# Estimates from a network trained on simulations

* CuCaSrF6 in C2/c: ML-r2SCAN+U effective mass of holes 34 m_0
* Li3BS3 (lithium orthothioborate) in Pnma, substitutional tin impurity at the boron site (Sn_B): ML-DD-RSH-CAM (remark: further charges may be stable) (0/-1) thermodynamic transition level above the valence band edge 3.3 eV
* Al3InLa2 in Fmmm, (111) slab: ML-DFT-r2SCAN surface energy γ 1.0 J m⁻²
* Hg3Pa4CaO14 in C2/m: ML-DFT-r2SCAN effective mass of holes 2.2 m_0